Estimated by a model fitted to DFT

Compound; Functional; Remark; Work per unit area to separate the interface into two free surfaces [J m⁻²]
P-3m1 Ti2O(0001) on P63/mmc AgAlO2(11-20); ML-estimated r2SCAN+rVV10; this method failed a lab check: work of separation; 4.5
P63/mmc Pt2B(0001) on Pm-3m BaMoO3(110); ML-estimated r2SCAN+rVV10; -; 1.4